ML-r²SCAN+rVV10 with HSE06 band edges predicts that Pd(001) on a zinc blende-type SiC(110) substrate has an n-type barrier height of 0.94 eV.

ML-r²SCAN+rVV10 with HSE06 band edges gives Ti(0001) on a Ta₂O₅(110) substrate an n-type barrier height of 0.58 eV.

ML-r²SCAN+rVV10 with HSE06 band edges gives Ir(111) on a Li₃PO₄(010) substrate an n-type barrier height of 4.75 eV.

ML-r²SCAN+rVV10 with HSE06 band edges gives Ag(001) on an YAlO₃(100) substrate an n-type barrier height of 3.28 eV.

ML-r²SCAN+rVV10 with HSE06 band edges predicts that Hf(0001) on GeO2(100) (rutile structure) has an n-type barrier height of 0.17 eV.

ML-r²SCAN+rVV10 with HSE06 band edges gives Ga(010) on a LaAlO₃(112̄0) substrate an n-type barrier height of 1.45 eV.

ML-r²SCAN+rVV10 with HSE06 band edges predicts that Fe(110) on an Y₂Si₂O₇(110) substrate has an n-type barrier height of 2.20 eV.

ML-r²SCAN+rVV10 with HSE06 band edges gives RuAl(110) on SiO2(101) (α-cristobalite structure) an n-type barrier height of 3.71 eV.

ML-r²SCAN+rVV10 with HSE06 band edges predicts that Pt(111) on a MoO₃(100) substrate has an n-type barrier height of 0.38 eV.

ML-r²SCAN+rVV10 with HSE06 band edges gives CuZn(110) on a LaOCl(001) substrate an n-type barrier height of 2.13 eV.

ML-r²SCAN+rVV10 with HSE06 band edges predicts that Sr(001) on a BeAl₂O₄(100) substrate has an n-type barrier height of 3.56 eV.

ML-r²SCAN+rVV10 with HSE06 band edges gives V(110) on a ZnAl₂O₄(001) substrate an n-type barrier height of 1.70 eV.

ML-r²SCAN+rVV10 with HSE06 band edges predicts that V(110) on Ti-ended CaTiO3(010) (orthorhombic perovskite structure) has an n-type barrier height of 0.25 eV.

ML-r²SCAN+rVV10 with HSE06 band edges gives Pt₃Sn(111) on an YVO₄(110) substrate an n-type barrier height of 0.61 eV.

ML-r²SCAN+rVV10 with HSE06 band edges gives Cd(0001) on an AlF₃(112̄0) substrate an n-type barrier height of 1.11 eV.

ML-r²SCAN+rVV10 with HSE06 band edges gives Pd(111) on a CaWO₄(001) substrate an n-type barrier height of 1.77 eV.

ML-r²SCAN+rVV10 with HSE06 band edges gives In(101) on a LaOCl(001) substrate an n-type barrier height of 1.45 eV.

ML-r²SCAN+rVV10 with HSE06 band edges predicts that Cu₃Au(111) on a KMgF₃(110) substrate has an n-type barrier height of 3.67 eV.

ML-r²SCAN+rVV10 with HSE06 band edges predicts that Ir(111) on Sr-ended SrHfO3(101) (orthorhombic perovskite structure) has an n-type barrier height of 3.07 eV.

ML-r²SCAN+rVV10 with HSE06 band edges gives Ta(110) on a BaSO₄(001) substrate an n-type barrier height of 3.02 eV.

ML-r²SCAN+rVV10 with HSE06 band edges gives Au(111) on a BaO(001) substrate an n-type barrier height of 2.56 eV.

ML-r²SCAN+rVV10 with HSE06 band edges gives CuAu(101) on a Hf-terminated SrHfO₃(101) substrate an n-type barrier height of 2.90 eV.

ML-r²SCAN+rVV10 with HSE06 band edges gives V(110) on a Si-terminated La₂SiO₅(010) substrate an n-type barrier height of 1.66 eV.

ML-r²SCAN+rVV10 with HSE06 band edges predicts that Pb(111) on a ZnTiO₃(0001) substrate has an n-type barrier height of 1.83 eV.